Output of a DFT surrogate for known or invented materials.

formula	space group	system	functional	remark	result
MnAs4O7	P1, no. 1	-	ML-r²SCAN+U	-	incompressibility 17 GPa
RhHfPO6	P312	neutral O vacancy, O-rich	ML-HSE06	-	formation energy E_f 3.8 eV
Cu2(SO4)3	R-3, no. 148	-	ML-r²SCAN	-	estimated Eg 0.6 eV
TbBiO2Cl2	P4mm, no. 99	-	ML-r²SCAN and r²SCAN+rVV10	-	high-frequency dielectric constant ε∞ 4.8
ZrCr2/InP(110) contact	-	-	ML-r²SCAN	-	interfacial energy -0.4 J/m2
YSiZrOx glass (Y:Si:Zr = 57:32:11)	-	-	ML-r²SCAN with HSE06's shift	a learned potential made the glass; this method failed a lab check	estimated Tauc band gap 5.7 eV
RbSmNb2O7	P4/mmm, no. 123	-	ML-r²SCAN	-	static dielectric constant κ 61
Fr3KTe2O8	P-3m1, no. 164	-	ML-r²SCAN	-	incompressibility 25 GPa
Cu3(PO4)2	Cmce	-	ML-r²SCAN+U	without LO-TO splitting	highest Γ-point phonon frequency 1125 cm-1
Ti–Ge–Te glass (43 at.% Ti, 7 at.% Ge and 50 at.% Te)	-	-	ML-r²SCAN	a learned potential made the glass	εs 20
LaPdTe	P-62m, no. 189	-	ML-r²SCAN	-	estimated Eg 0.0 eV
amorphous Zr37B22Ni41	-	-	ML-r²SCAN	a learned potential made the glass	mass density ρm 7.2 g/cm^3